formula	space group	case	method	remark	result
Mo1 Zn5	No. 182	Zn_Mo + Mo_Zn antisite pair, charge: 0	ML-r²SCAN	-	energy to exchange two nearby atoms 1.72 eV
Nd1 Se2 Tl1 (0001) surface	No. 166	-	ML-r²SCAN	4f levels left out	ionization energy 4.41 eV